Read every value below as a machine-learned estimate of what the stated method would give, not as a calculation or measurement. Some random noise has been added.

At the estimated HSE06 level, the binding energy (drop in energy from two distant neutral defects to one neutral pair) for a single Ag interstitial and the Ce monovacancy on neighbouring sites in fluorite CeO2 is 4.9 eV.
With exchange and correlation described by estimated r2SCAN, the relaxed work of adhesion for the Hf(0001)/FeSi-type CoSi(001) boundary decorated with 5.2 atoms of B per square nanometre (remark: not checked against measurements) is 3.6 J/m2.
What does estimated r2SCAN give for the best-site segregation energy of one Zn atom in an interstitial position at the interface between Ti and Si(110) (remark: an idealized interface)? -2.53 eV.
Entry for Mg substituting for Si at an interface site in the NbSi2/SiGe(001) stack (remark: an idealized interface): estimated r2SCAN interface segregation energy = -2.11 eV.
